Rough figures, taken from calculations and perturbed at random

baddeleyite-type hafnium oxide, Vac(Hf)–Sn(Hf) center; approximate HSE (remark: Sn_Hf–v_Hf(-4) may not be converged; Sn_Hf–v_Hf can rearrange into a lower defect; v_Hf(-4) may not be converged); E_b ((Sn(Hf)–Vac(Hf))′′′′ from Sn(Hf)× + Vac(Hf)′′′′, positive if bound): 0.46 eV
4H-SiC (P63mc), B on C's site next to O on C's site; approximate HSE; E_b ((B(C)–O(C))• from B(C)′ + O(C)••, positive if bound): 1.36 eV
ordered Hf0.5Zr0.5O2 (Pc), Mg(Hf)–C(O) center, an ordered alloy; approximate HSE (remark: the host may rearrange around C_O(+4)); E_b ((C(O)–Mg(Hf))•• from C(O)•••• + Mg(Hf)′′, positive if bound): 3.33 eV
β-Si3N4 (P63/m), C on Si's site next to O on N's site; approximate HSE; E_b ((C(Si)–O(N))• from C(Si)× + O(N)•, positive if bound): 1.43 eV
tetragonal strontium titanate (I4/mcm), Nb(Ti)–Mg(Ti) center; approximate HSE (remark: sensitive to the host's soft mode; the perfect host can distort, which the reference lacks; the host may rearrange around Mg_Ti(0)); E_b (neutral defects, positive if bound): 2.57 eV
zinc blende gallium arsenide (F-43m), Se(As)–As(Ga) center; approximate HSE; E_b ((As(Ga)–Se(As))• from As(Ga)× + Se(As)•, positive if bound): 0.77 eV
zircon-type ZrSiO4, Y(Zr)–F(O) center; approximate HSE (remark: the host may rearrange around F_O–Y_Zr(-2); the host may rearrange around F_O(-1)); E_b ((F(O)–Y(Zr))′′ from F(O)′ + Y(Zr)′, positive if bound): -0.53 eV
β-Ga2O3 (C2/m), S on O's site next to interstitial O; approximate HSE; E_b ((S(O)–O(i))× from S(O)× + O(i)×, positive if bound): 1.38 eV
alpha-Al2O3 (R-3c), F on O's site next to N on O's site; approximate HSE; E_b ((F(O)–N(O))•• from F(O)• + N(O)•, positive if bound): -0.36 eV
diamond cubic silicon (Fd-3m), Se(Si)–Sb(Si) center; approximate HSE; E_b ((Sb(Si)–Se(Si))× from Sb(Si)• + Se(Si)× + e⁻, positive if bound): 0.79 eV
IGZO (P2/m), Sn(Ga)–Si(Ga) center, an ordered alloy; approximate HSE; E_b (neutral defects, positive if bound): 0.11 eV
rutile GeO2 (P42/mnm), F on O's site next to N on O's site; approximate HSE; E_b (neutral defects, positive if bound): 2.35 eV
α-quartz silica, N(O)–F(O) center; approximate HSE; E_b (Fermi level at the conduction band minimum, positive if bound): -0.49 eV
zinc-blende CdTe (F-43m), Ag on Cd's site next to As on Te's site; approximate HSE; E_b ((Ag(Cd)–As(Te))′′ from Ag(Cd)′ + As(Te)′, positive if bound): -0.49 eV
wurtzite aluminum nitride, Zr(Al)–O(N) center; approximate HSE; E_b ((O(N)–Zr(Al))′ from O(N)′ + Zr(Al)×, positive if bound): 1.72 eV
cubic yttrium oxide, Si(Y)–Si(Y) center; approximate HSE (remark: the host may rearrange around Si_Y–Si_Y(-2); some electrons of Si_Y(-2) may be the host's own); E_b (Fermi level at the conduction band minimum, positive if bound): 0.52 eV